Machine-learning estimates, not calculations

Within ML-predicted r²SCAN+rVV10, Al(001) on NiSi(011) (MnP structure) (remark: this method has passed no lab check, and failed one on pairs that react) is found to have an ideal work of separation of 2.4 J/m2.
Within ML-predicted r²SCAN+rVV10, Ni3N(0001)/Sr2Ge(010) (remark: this method failed a lab check: work of separation) is found to have an ideal work of separation of 2.5 J/m2.
tetragonal YSi2(001)/NiTe2(0001) was studied in ML-predicted r²SCAN+rVV10, where its ideal work of separation equals 0.7 J/m2.
Within ML-predicted r²SCAN+rVV10, Ti3SiC2(0001)/Pd(111) is found to have an ideal work of separation of 5.6 J/m2.
SrNbO3(010)/Cu3Sn(001) was studied in ML-predicted r²SCAN+rVV10, where its ideal work of separation equals 1.4 J/m2.
Within ML-predicted r²SCAN+rVV10, SmRh(100)/Ag2BaSnS4(001) (remark: this method failed a lab check: work of separation) is found to have an ideal work of separation of 2.5 J/m2.
Within ML-predicted r²SCAN+rVV10, In4Te3(010)/SrS(100) is found to have an ideal work of separation of 0.3 J/m2.
Within ML-predicted r²SCAN+rVV10, Pnnm FeAs2(001) on P42/mnm MnO2(100) is found to have an ideal work of separation of 1.4 J/m2.
P-3m1 Ti2O(01-11) on P63/mmc Ti(10-11) was studied in ML-predicted r²SCAN+rVV10, where its ideal work of separation equals 4.3 J/m2.
Within ML-predicted r²SCAN+rVV10, Mo(110) on N-terminated Ti3AlN(001) (remark: this method has passed no lab check, and failed one on pairs that react) is found to have an ideal work of separation of 3.8 J/m2.
Within ML-predicted r²SCAN+rVV10, GaAs(111)A/AlAs(111)B is found to have an ideal work of separation of 2.6 J/m2.
Within ML-predicted r²SCAN+rVV10, YZn(100)/TaC(100) is found to have an ideal work of separation of 2.7 J/m2.
Within ML-predicted r²SCAN+rVV10, AlF3(10-14)/PbTe(100) is found to have an ideal work of separation of 0.3 J/m2.
Within ML-predicted r²SCAN+rVV10, Ho(10-11)/Ti2AlC(0001) is found to have an ideal work of separation of 3.1 J/m2.
YbIn(110)/TiS2(0001) was studied in ML-predicted r²SCAN+rVV10 (remark: this method failed a lab check: work of separation), where its ideal work of separation equals 1.9 J/m2.
YMg(100)/ScTe(10-11) was studied in ML-predicted r²SCAN+rVV10, where its ideal work of separation equals 1.6 J/m2.